Surrogate-model predictions

tetragonal CuBSe2(110) grown on orthorhombic Ba2In2O5(100) by ML-r2SCAN+rVV10 → work of separation 1.63 J/m²
rutile-type IrO2(110) grown on cubic Na2Se(111) by ML-r2SCAN+rVV10 (remark: this method failed a lab check: work of separation) → work of separation 1.09 J/m²